These calculated values have been blurred a little, so none is exact.

Evaluating the ΔΦ<sub>Bn</sub> for sample 4 of the contact of amorphous Pt<sub>0.50</sub>Si<sub>0.50</sub> on silicon with Si replaced by Sb at plane 2, site 1 (4 Si neighbours) with approximate HSE06 + spin-orbit coupling gives about -0.39 eV.
Property: ΔΦ<sub>Bn</sub>; system: sample 2 of the contact of amorphous Co<sub>0.50</sub>Si<sub>0.50</sub> on silicon with Si replaced by Se at plane 2, site 1 (4 Si neighbours); approximate r2SCAN (Ansatz, on VASP's structure) value: about -0.6 eV.
The approximate r2SCAN (VASP, relaxed) functional places the ΔΦ<sub>Bn</sub> for As for Si in plane 4 (site 1, with 1 Ge and 3 Si as neighbours) at a contact of amorphous Ti0.33(Si,Ge)0.67 on Si0.5Ge0.5, sample 4 at about -0.50 eV.
For reference, the approximate HSE06 + spin-orbit coupling ΔΦ<sub>Bn</sub> for the Sb dopant occupying Si site 1 in plane 1 of an amorphous Ni<sub>0.50</sub>Si<sub>0.50</sub> contact to Si (1 Ni and 3 Si nearest neighbors, sample 4) is -0.24 eV.
The ΔΦ<sub>Bn</sub> that approximate HSE06 + spin-orbit coupling assigns to an amorphous Ti<sub>0.50</sub>Si<sub>0.50</sub> contact on Si (wide sample 9) with As in place of the Si atom at site 1 in the film (adjacent to 2 Ti and 2 Si) is -0.04 eV.
Based on approximate HSE06 + spin-orbit coupling, the ΔΦ<sub>Bn</sub> for As for Si in the film (site 13, with 6 Ti and 2 Si as neighbours) at a contact of amorphous Ti0.50Si0.50 on Si, sample 6 is estimated at -0.03 eV.
With approximate r2SCAN (VASP, relaxed), the ΔΦ<sub>Bn</sub> for the P dopant occupying the Ge position at site 1, next to 4 Ti and 2 Ge, within amorphous Ti<sub>0.50</sub>(Si,Ge)0.50 in contact with Si<sub>0.5</sub>Ge<sub>0.5</sub> (sample 24) is about 0.06 eV.
As for S for Si in plane 3 (site 1, with 4 Si as neighbours) at a contact of amorphous Ti0.50Si0.50 on Si, wide sample 7, the ΔΦ<sub>Bn</sub> with approximate HSE06 + spin-orbit coupling comes out at -0.18 eV.
This section concerns the In dopant occupying Si site 4 in plane 2 of an amorphous Ti<sub>0.50</sub>Si<sub>0.50</sub> contact to Si (1 Ti and 4 Si nearest neighbors, sample 19), whose ΔΦ<sub>Bn</sub> in approximate r2SCAN (VASP, relaxed, spin orbit: False) is 0.36 eV.
Within the approximate HSE06 + spin-orbit coupling approximation, the ΔΦ<sub>Bn</sub> for the In_Si point defect in layer 1 of Si<sub>0.5</sub>Ge<sub>0.5</sub>/a-Ti<sub>0.50</sub>(Si,Ge)0.50 interface sample 17 (site 1, coordination environment: 1 Ti, 1 Ge, 3 Si) takes the value about 0.09 eV.
The approximate HSE06 + spin-orbit coupling number for the ΔΦ<sub>Bn</sub> of the Sb dopant occupying the Ge position at site 3, next to 1 Ti and 3 Ge, within amorphous Ti<sub>0.50</sub>(Si,Ge)0.50 in contact with Si<sub>0.5</sub>Ge<sub>0.5</sub> (sample 11) is -0.20 eV.
At the approximate HSE06 + spin-orbit coupling level, the ΔΦ<sub>Bn</sub> for substitutional Ga on Si site 1 (4 Ti and 3 Si neighbors) in the film of the amorphous Ti<sub>0.50</sub>Si<sub>0.50</sub>/Si contact (sample 3) is 0.09 eV.
Q: What is the approximate r2SCAN (VASP, relaxed) ΔΦ<sub>Bn</sub> for sample 17 of the contact of amorphous Ti<sub>0.50</sub>Si<sub>0.50</sub> on silicon with Si replaced by S at plane 2, site 1 (4 Si neighbours)? A: about -0.36 eV.
If you need the ΔΦ<sub>Bn</sub> for substitutional P on Si site 1 (1 Ni and 3 Si neighbors) in the film of the amorphous Ni<sub>0.50</sub>Si<sub>0.50</sub>/Si contact (sample 3), approximate r2SCAN (Ansatz, on VASP's structure, k points: 4) gives about -0.12 eV.
For aluminum substituted for silicon at site 1 (next to 1 Ge and 3 Si) in atomic plane 3 of wide sample 3 of an amorphous Ti<sub>0.50</sub>(Si,Ge)0.50 contact on Si<sub>0.5</sub>Ge<sub>0.5</sub>, the approximate HSE06 + spin-orbit coupling ΔΦ<sub>Bn</sub> is about 0.2 eV.
Q: What is the approximate r2SCAN (VASP, relaxed) ΔΦ<sub>Bn</sub> for the C dopant occupying void site 3, surrounded by 1 Ti and 3 Si atoms, in the film of amorphous-Ti<sub>0.50</sub>Si<sub>0.50</sub>-on-Si contact sample 1? A: -0.1 eV.
